LaSiYON glass (17.6 at.% La, 17.2 at.% Si, 4.3 at.% Y, 48.8 at.% O and 12.2 at.% N) was studied in an ML model of a learned potential, where its mass density equals 4.9 g cm⁻³. Within ML-r2SCAN and r2SCAN+rVV10, triclinic C15H11IO4 (P-1, no. 2) is found to have a static dielectric constant ε_0 of 4.2. Within ML-r2SCAN+U, Ba6Hf4V4O21 (P1) is found to have a ΔE_f of -3.3 eV atom⁻¹. monoclinic Cd8Ti7ZrRb2Cs14S32 (Cm, no. 8) was studied in ML-r2SCAN+rVV10, where its electron effective mass m* equals 7 m₀. Within ML-r2SCAN with HSE06's shift, Al-In-O glass (cation ratio Al:In = 85:15) (remark: a learned potential made the glass; this method failed a lab check) is found to have an estimated Tauc bandgap E_g of 4.2 eV. Within ML-r2SCAN+rVV10, cubic Mg23Ba6 (Fm-3m, no. 225) is found to have a B_0 of 27 GPa. Within ML-DFT (r2SCAN), a PtIn2 contact to Si(111), with segregated W is found to have an interface energy of 1.0 J m⁻². Within ML-r2SCAN, quasi-harmonic to first order, monoclinic Ca2B5 (C2/c, no. 15) is found to have a direction-averaged linear expansion coefficient α_L(300 K) computed with the r2SCAN functional of 8 ×10⁻⁶ K⁻¹. Within ML-DFT (r2SCAN), monoclinic PtS2O8 (C2/m, no. 12) is found to have a rigidity modulus of 10 GPa. cubic Si3PbO8 (P-43m, no. 215) was studied in ML-DFT (r2SCAN), where its B_0 equals 66 GPa. Within ML-r2SCAN with HSE06's shift, Si–Sb–Se–S glass (5 at.% Si, 23 at.% Sb, 50 at.% Se and 22 at.% S) (remark: a learned potential made the glass; this method failed a lab check) is found to have an estimated Tauc bandgap E_g of 1.4 eV. A neutral Be vacancy (VBe) in tetragonal BeSi4S9 (P42/mnm, no. 136) (Be-rich) was studied in ML-r2SCAN+rVV10, where its formation enthalpy equals 4.3 eV.